Calculated results with some random noise added

zinc-blende ZnSe (F-43m), empty Zn lattice site paired with substitutional N on the Se site at nearest-neighbour distance by approximate HSE06 (remark: the host may rearrange around N_Se–v_Zn(0); N_Se–v_Zn can rearrange into a lower defect) => binding energy of the neutral pair 0.89 eV